Hf<sub>4</sub>PbC<sub>3</sub>Bi in P1, #1, (10-1) slab / ML-RPBE / OH adsorption energy (RPBE) -1.20 eV
Ta<sub>4</sub>AlC<sub>3</sub>(0001)/AlF<sub>3</sub>(10-11) interface / ML-r2SCAN+rVV10 (remark: this method failed a lab check) / separation work 1.40 J/m^2
HfO<sub>2</sub>–PbPt interface, interfacial oxygen 2 nm⁻² / ML-r2SCAN meta-GGA (remark: a learned potential made the glass) / unrelaxed work of separation 1.38 J/m^2
Sc<sub>5</sub>Si<sub>3</sub>/CdTe(110) interface / ML-r2SCAN with HSE06 band edges (remark: this method failed a lab check) / n-type Schottky barrier -0.09 eV
Sc<sub>16</sub>GaBiSb<sub>10</sub> in P-1, #2 / ML-r2SCAN meta-GGA / plasma energy 1.72 eV
Cs<sub>4</sub>TiAg<sub>2</sub>Hg<sub>5</sub>Te<sub>2</sub>S<sub>8</sub> in Pc, #7, La<sub>Hg</sub> / ML-DD-RSH-CAM (remark: further charges may be stable) / ε(0/+) − E<sub>v</sub> 1.96 eV
Au in Fm-3m, dilute Co solute / ML-r2SCAN meta-GGA / solution energy relative to the elemental solute 0.64 eV
monolayer PtSe2 on Ni(111) / ML-r2SCAN+rVV10 / unrelaxed work of separation W<sub>sep</sub> 1.63 J/m^2
lithium cobalt arsenate in Pm, no. 6 / ML-r2SCAN+U / enthalpy of formation -1.69 eV atom⁻¹
Ba<sub>2</sub>Zn<sub>2</sub>O<sub>2</sub>SeTe in P3m1, #156, V<sub>Se</sub> / ML-r2SCAN with HSE06 band edges (remark: further charges may be stable) / ε(−/0) − E<sub>v</sub> 2.25 eV
a-Te-Sr-As-Se (25 at.% Sr, 22 at.% As and 22 at.% Se, balance Te) / ML-r2SCAN with HSE06's shift (remark: a learned potential made the glass; this method failed a lab check) / estimated Tauc bandgap E<sub>g</sub> 1.36 eV
CaZrO<sub>3</sub> in Pnma, #62, H<sub>i</sub> / an ML model of the study of a defect (r2SCAN, against HSE06's band edges) (remark: further charges may be stable) / defect formation energy at mid-gap under the most favorable growth conditions 0.75 eV
NaZnSb in Pnma, #62 / ML-r2SCAN meta-GGA / hole effective mass m<sub>p</sub>* 0.318 m_0
Zr6Tl2O in Fm-3m / ML-HSE06 hybrid DFT / enthalpy of formation -0.70 eV atom⁻¹
a-As-Se-Ga-Te (29 at.% Se, 24 at.% Ga and 15 at.% Te, balance As) / ML-HSE06 hybrid DFT (remark: a learned potential made the glass) / estimated gap without tail states 1.87 eV
La2Cr2FeTe2Ir in C2/m, neutral Te vacancy, Te-rich / ML-r2SCAN+rVV10 / formation energy E<sub>f</sub> 3.62 eV